the barium copper scandium oxide Ba3Cu3Sc4O12 [I4/mcm] was studied in ML-r2SCAN and HSE06, where its electronic polarisability equals 37.6 Å³ per formula unit.

Mg2Sb2O7 [Imma] was studied in ML-r²SCAN, where its elastic tensor component C33 equals 290 GPa.